CoLaSO6 (space group P312) by ML-r2SCAN+U → reflectance below the gap 0.12
BeTa7K21Te29 (space group Pnma) by ML-r²SCAN → r2SCAN gap without the coupling 1.6 eV
CdSiHgAs2P (space group P1) by ML-r2SCAN+rVV10 and r2SCAN → largest harvesting figure 0.6 GPa
Zn6AlLa5 (space group Immm) by ML-r²SCAN → elastic constant (C13) 36 GPa
MnErSb (space group F-43m), 300 K by ML-r²SCAN → lattice thermal diffusivity 3.6 mm²/s
Ca3Rh2S6O18 (space group R-3c) by ML-r²SCAN → r2SCAN gap without the coupling 2.2 eV
CaLaCo4B4 (space group P4/mmm) by ML-r²SCAN → transverse sound speed 3.8 km/s
Ti4V2CoNi (space group C2/m) by ML-r²SCAN → longitudinal sound speed 6.0 km/s